Estimates, from a fitted model

For each compound: ML-estimated high-frequency permittivity; ML-estimated Debye temperature [K]
FeI3 is 6.0, 120
Al0.41In0.59N is 5.3, 510
Mn2N3F14 is 2.18, 210
NbAgGeO5 is 4.44, 350
InCl3 [C2/m] is 3.14, 160
Dy2Ti2S7 is 10.6, 330
Al0.115B0.115In0.02Ga0.75N is 4.93, 660
technetium tetraiodide is 7.0, 110
MoCl6 is 4.67, 170
RbSrPS4 is 4.02, 220
Ta2NiO5 is 5.5, 400
Zn0.1Hg0.9Te [F-43m] is 12.9, 140
C2Cl7Lu is 2.73, 150
YBr2.91Cl0.09 is 3.36, 150
silane is 2.37, 220
ZnBr4 [No. 14] is 3.68, 110
Sn2Sb2Te4Se is 37.3, 170
Na4YBr7 is 2.83, 170
RbV2O5 is 3.84, 330
SrSe0.9S0.1 is 4.67, 260
Sr2Ca(BrO)2 is 3.34, 280
NaCa3Si2C3N9 is 3.53, 520
WSnO3 is 6.9, 270
Al0.64In0.13Ga0.161B0.069N is 4.54, 720
CdBr is 4.70, 140
KNb0.39V0.61O3 is 3.39, 320
Li3EuBr6 is 3.33, 180
Rb3.94Cs0.06BeP2 is 4.27, 160
NiTa2S6 is 18.9, 260
Zr0.4Hf0.6Se2 [No. 164] is 9.3, 200
CuIn2S4 is 7.8, 250
Cs2As3H11 is 3.29, 160